Formula	Symmetry	Method	Result
Sn6SiO8	P63mc	ML-HSEsol	ΔE_f -1.60 eV atom⁻¹
Th2SiNi5IrPb3	P-43n	ML-r2SCAN	bulk modulus B_0 124 GPa